# ML estimates for materials that may not exist

When Cu7S5 (C2/m, #12) is calculated with ML-r2SCAN meta-GGA, the absorptive part of the interband relative permittivity at 3 eV is 4.44.

When ZrFeRhSi2 (I-4m2) is calculated with ML-r2SCAN meta-GGA, the ρλ is 18.6 ×10⁻¹⁶ Ω m².

We ran ML-r2SCAN meta-GGA on BaLa3Mg4 (Pmmm) and found that its electronic density of states at the Fermi level N(EF) is 0.97 per eV per atom.